Estimated by a model fitted to DFT

## 4H-silicon carbide (P63mc, No. 186), Cd-Ti pair (Cd_Si–Ti_Si)
ML-predicted HSE06 results
binding energy (positive if they attract) (Cd_Si(-1) + Ti_Si(0) → Cd_Si–Ti_Si(-1)): 0.19 eV

## alpha-alumina (R-3c, No. 167), Be-C pair (Be_Al–C_O)
ML-estimated HSE06 results
remark: shallow levels aren't counted
transition level above valence band (+1/-1): 3.7 eV

## wurtzite gallium nitride, F-Ni pair (F_i–Ni_i)
ML-predicted HSE06 results
binding energy (positive if they attract) (F_i(-1) + Ni_i(+2) → F_i–Ni_i(+1)): 1.38 eV

## zinc blende gallium phosphide (F-43m, No. 216), Ga-Sc pair (Ga_P–Sc_Ga)
ML-predicted HSE06 results
remark: shallow levels aren't counted
transition level above valence band (-1/-2): 1.43 eV

## monoclinic HfO2 (P21/c), vacancy of Hf next to interstitial K
ML-estimated HSE06 results
binding energy (positive if they attract) (v_Hf(0) + K_i(+1) → v_Hf–K_i(+1)): 2.06 eV

## wurtzite zinc oxide, Li-Zn pair (Li_i–Zn_i)
ML-HSE06 results
binding energy (positive if they attract) (Li_i(+1) + Zn_i(+2) → Li_i–Zn_i(+3)): -0.82 eV

## molybdenite (molybdenum disulfide) (P63/mmc, No. 194), Sc-Y pair (Sc_Mo–Y_Mo)
ML-predicted HSE06 results
binding energy (positive if they attract) (Sc_Mo(-2) + Y_Mo(-1) → Sc_Mo–Y_Mo(-3)): -0.66 eV

## ZB indium phosphide, N-Fe pair (N_P–Fe_i)
ML-estimated HSE06 results
binding energy (positive if they attract) (Fermi level at the valence band's top): 0.25 eV

## alpha-quartz silica (P3221, No. 154), Se-O pair (Se_O–O_i)
ML-predicted HSE06 results
binding energy (positive if they attract) (between neutral defects): 2.48 eV

## BN (P63/mmc), La migration by the interstitial mechanism, hexagonal, charge +3
estimated r²SCAN results
migration barrier: 0.82 eV

## cubic yttrium oxide (Ia-3, No. 206), C-Zn pair (C_O–Zn_Y)
estimated HSE06 results
binding energy (positive if they attract) (C_O(0) + Zn_Y(-1) → C_O–Zn_Y(-1)): 1.34 eV

## bixbyite indium oxide (Ia-3, No. 206), Al-C pair (Al_In–C_In)
surrogate HSE06 results
remark: shallow levels aren't counted
transition level above valence band (+2/+1): 0.69 eV

## 2H-tungsten disulfide (P63/mmc, No. 194), Fe-Nb pair (Fe_W–Nb_W)
ML-estimated HSE06 results
binding energy (positive if they attract) (Fermi level at the conduction band's bottom): -1.12 eV

## wurtzite aluminum nitride, As-Mg pair (As_N–Mg_Al)
ML-estimated HSE06 results
remark: shallow levels aren't counted
transition level above valence band (+1/0): 1.38 eV

## cuprite cuprous oxide, Mn-vacancy pair (Mn_Cu–V_Cu)
ML-predicted HSE06 results
remark: shallow levels aren't counted
transition level above valence band (0/-1): 1.98 eV

## diamond-cubic carbon (Fd-3m, No. 227), Ag hopping between interstitial positions, q = +1
ML-predicted HSE06 results
migration barrier: 3.97 eV